Learned estimates of DFT results for real and hypothetical materials.

We ran ML-r²SCAN+rVV10 on Na7US6 (space group R3) and found that its hole mass is 19.8 m_e.

When LiTbCr₂O₈ (lithium terbium chromium oxide) (space group P2₁2₁2₁, No. 19) is calculated with ML-r²SCAN, the hole mass is 9.6 m_e.

We ran ML-r²SCAN on Li15Sb7PbO27 (space group I-43m) and found that its hole mass is 7.9 m_e.

When La₃YI₉Br₃ (space group Cmcm, No. 63) is calculated with ML-r²SCAN+rVV10, the hole mass is 1.39 m_e.

When KYCl₄ (potassium yttrium chloride) (space group R3, No. 146) is calculated with ML-r²SCAN+rVV10, the hole mass is 6.5 m_e.

We ran ML-r²SCAN+rVV10 on Be2GeSb2H3NF18 (space group P21/m) and found that its hole mass is 18.9 m_e.

When Na₂Sr₆SbPO₁₂ (space group R3̄c, No. 167) is calculated with ML-r²SCAN, the hole mass is 4.8 m_e.

We ran ML-r²SCAN on Li₃SF₇ (space group Cm, No. 8) and found that its hole mass is 11.8 m_e.

We ran ML-r²SCAN+rVV10 on AlH₃₂C₃₄S₂N (space group P2₁, No. 4) and found that its hole mass is 9.0 m_e.

When Cs₂SrHgCl₆ (cesium strontium mercury chloride) (space group Fm3̄m, No. 225) is calculated with ML-r²SCAN+rVV10, the hole mass is 1.62 m_e.

We ran ML-r²SCAN on Ca4Sn2PtO9 (space group P-4) and found that its hole mass is 6.3 m_e.

When Mg₁₆TeS₁₅ (space group I4̄3m, No. 217) is calculated with ML-r²SCAN, the hole mass is 2.68 m_e.

We ran ML-r²SCAN on Lu₆In₈B₄O₂₇ (space group P1̄, No. 2) and found that its hole mass is 9.6 m_e.

We ran ML-r²SCAN+rVV10 on Cs₂Na₂HfS₄ (cesium sodium hafnium sulfide) (space group C222, No. 21) and found that its hole mass is 2.23 m_e.

When MgCrO₄·H₂O (space group C2/c, No. 15) is calculated with ML-r²SCAN+U, the hole mass is 4.4 m_e.

We ran ML-r²SCAN on Ca₄Ho₆As₂SO₉ (space group I4/mmm, No. 139) and found that its hole mass is 0.43 m_e.